| Crystal | Space group | System | Method | Remark | Result |
|---|---|---|---|---|---|
| LuAl3Tl4F16 | P21/m, #11 | - | ML-r²SCAN shifted to the HSE06 gap+SOC | - | birefringence Δn at 589 nm 0.025 |
| Y12Al2Zn3SbC3 | R-3, #148 | - | ML-r²SCAN | - | interband contribution to ε_2 at 5 eV 6.46 |
| HgY5Bi6 | C2/m, #12 | - | ML-r²SCAN+rVV10 | - | ρ × λ (best axis) 34.7 ×10⁻¹⁶ Ω m² |
| Li2InGaTe4 | I-42m, #121 | - | ML-r²SCAN and r²SCAN+rVV10 | - | highest infrared-active longitudinal optical mode frequency 348 1/cm |
| ScPd2Ge2 | P4/nmm, #129 | - | ML-r²SCAN | - | reflectivity (650 nm) 56.9 % |
| Pm-3m PdCu3 (110)/Cmcm CsCuO (110) contact | - | - | ML-r²SCAN+rVV10 with HSE06 band edges | this method failed a lab check | barrier height Φ_Bp 1.16 eV |
| I4/mmm Ba2ZnN2 (101) on Pnma CaSnO3 (001) | - | - | ML-r²SCAN+rVV10 | - | dipole-induced potential shift at the interface -2.75 eV |
| InGaBi2 | P-4m2, #115 | - | ML-r²SCAN | - | DOS at E_F 0.0581 per eV per atom |
| BaYAlTe3 | P21/m | - | ML-r²SCAN+rVV10 shifted to the HSE06 gap | - | n(0) 2.90 |
| Li14MnFeO9 | Cmme, #67 | 300 K | ML-r²SCAN+U | - | C_V 3.29 MJ/(m³ K) |
| CaY3Co3Cu15 | Pmn21, #31 | - | ML-r²SCAN | - | elastic stiffness C66 43.2 GPa |
| Ga4Pt4Rh5 | I4/m, #87 | - | ML-r²SCAN | - | interband contribution to ε_2 at 3 eV 12.8 |
| P11H12N2O4S | P-1, #2 | - | ML-r²SCAN+rVV10 | - | energy offset of the second conduction band from the first 0.15 eV |
| LaAg6Sb | P4/mmm, #123 | - | ML-r²SCAN | - | unscreened Drude ħω_p 3.81 eV |
| Sr2Pt7AlP3 | I-4m2, #119 | - | ML-r²SCAN | - | cohesion energy 5.36 eV per atom |
| CrZn2Si2 | I4/mmm, #139 | - | ML-r²SCAN | - | interband contribution to ε_2 at 3 eV 25.2 |
| Er3O4Cl | P-4 | O vacancy, in the growth that favours it most | ML-r²SCAN with HSE06 band edges | further charges may be stable | formation energy (charge -1, Fermi level at VBM) 6.44 eV |
| Sn3O4 | Pbam | - | ML-HSE | - | double refraction 0.280 |
| Sr3Ag2Pd9Au4 | P4mm, #99 | - | ML-r²SCAN | - | absorption cross section per unit volume of a small sphere in water from 700 to 1350 nm 5.69 μm²/μm³ |
| BaAu2NbS4 | P-1, #2 | (010)-oriented surface, from the bulk band edges | ML-r²SCAN+rVV10 | - | electron affinity (EA) 3.63 eV |
| LuTaS4 | Pna21 | - | ML-r²SCAN | - | volume per atom 22.6 Å^3/atom |
| Sr2IrGa2 | C2/m | - | ML-r²SCAN | - | bandwidth of hyperbolic dispersion 0.000 eV |
| C24H24MnN6Ta8S2 | P-1, #2 | - | ML-r²SCAN+rVV10 | - | elastic stiffness C12 22 GPa |
| RbAg3AuSe3 | P-6m2, #187 | neutral silver vacancy defect, Ag-rich chemical potentials | ML-r²SCAN | - | defect formation energy without geometry optimisation 0.77 eV |